formula; space group; system; method; constant-volume heat capacity [MJ/(m³ K)]
ordered Zn0.5Mg0.5Te; Pmn2_1, no. 31; T = 300 K; ML-r²SCAN; 1.26
CaAgAs; P6_3mc, no. 186; T = 300 K; ML-r²SCAN; 1.82
Ag2HgGeS4; R3m, no. 160; T = 300 K; ML-r²SCAN; 1.62
C10H20N6NiO8S2; P-1, no. 2; T = 300 K; ML-r²SCAN; 1.86